## Ba4Hf3ZrF24 (space group R3m)
ML-r2SCAN with spin–orbit coupling results
r2SCAN-calculated gap including spin-orbit effects: 6.93 eV

## Li3NbS4 (space group I-43m)
ML-r2SCAN with spin–orbit coupling results
r2SCAN-calculated gap including spin-orbit effects: 1.67 eV

## Tl2SnAs2O6 (space group P-3)
ML-r2SCAN with spin–orbit coupling results
r2SCAN-calculated gap including spin-orbit effects: 2.79 eV

## K5TlBi4Se2S8 (space group R-3m)
ML-r2SCAN with spin–orbit coupling results
r2SCAN-calculated gap including spin-orbit effects: 0.74 eV

## CsTiIO6 (space group P312)
ML-r2SCAN with spin–orbit coupling results
r2SCAN-calculated gap including spin-orbit effects: 2.40 eV

## Si21H24O11 (space group P1)
ML-r2SCAN with spin–orbit coupling results
r2SCAN-calculated gap including spin-orbit effects: 2.95 eV

## NdIn(AsO4)2 (space group I-4)
ML-r2SCAN with spin–orbit coupling results
remark: 4f levels left out
r2SCAN-calculated gap including spin-orbit effects: 2.80 eV

## Ra2Mg(BO3)2 (space group R-3m)
ML-r2SCAN with spin–orbit coupling results
r2SCAN-calculated gap including spin-orbit effects: 5.12 eV

## C10H12Cl2N4O2Zn (space group P-1)
ML-r2SCAN with spin–orbit coupling results
r2SCAN-calculated gap including spin-orbit effects: 3.15 eV

## La2CuTlSe5 (space group Pnma)
ML-r2SCAN with spin–orbit coupling results
r2SCAN-calculated gap including spin-orbit effects: 0.38 eV

## LaSe2 (space group P21/c)
ML-r2SCAN with spin–orbit coupling results
r2SCAN-calculated gap including spin-orbit effects: 0.28 eV

## H14SiC4N2F6 (space group P-1)
ML-r2SCAN with spin–orbit coupling results
r2SCAN-calculated gap including spin-orbit effects: 7.98 eV

## GdAgS2 (space group R-3m)
ML-r2SCAN with spin–orbit coupling results
r2SCAN-calculated gap including spin-orbit effects: 2.26 eV

## SrK2Sb2O7 (space group Immm)
ML-r2SCAN with spin–orbit coupling results
r2SCAN-calculated gap including spin-orbit effects: 1.85 eV

## Ba6As2NF3 (space group C2/m)
ML-r2SCAN with spin–orbit coupling results
r2SCAN-calculated gap including spin-orbit effects: 1.20 eV

## LiCeBrF4 (space group Pbcm)
ML-r2SCAN with spin–orbit coupling results
r2SCAN-calculated gap including spin-orbit effects: 0.61 eV

## CaPtSeO6 (space group P-31c)
ML-r2SCAN with spin–orbit coupling results
r2SCAN-calculated gap including spin-orbit effects: 2.57 eV

## Ba2YbAlS5 (space group Cmc21)
ML-r2SCAN with spin–orbit coupling results
r2SCAN-calculated gap including spin-orbit effects: 0.45 eV

## RbTl2VN4 (space group I-42m)
ML-r2SCAN with spin–orbit coupling results
r2SCAN-calculated gap including spin-orbit effects: 0.69 eV

## TiSnO4 (space group P2/c)
ML-r2SCAN with spin–orbit coupling results
r2SCAN-calculated gap including spin-orbit effects: 3.12 eV

## BaCdTiO4 (space group I4mm)
ML-r2SCAN with spin–orbit coupling results
r2SCAN-calculated gap including spin-orbit effects: 2.29 eV

## RbNaCd3O4 (space group Cm)
ML-r2SCAN with spin–orbit coupling results
r2SCAN-calculated gap including spin-orbit effects: 0.88 eV

## Tl2YBiS4 (space group P2/m)
ML-r2SCAN with spin–orbit coupling results
r2SCAN-calculated gap including spin-orbit effects: 0.51 eV

## PbSn2F8 (space group C2/m)
ML-r2SCAN with spin–orbit coupling results
r2SCAN-calculated gap including spin-orbit effects: 3.64 eV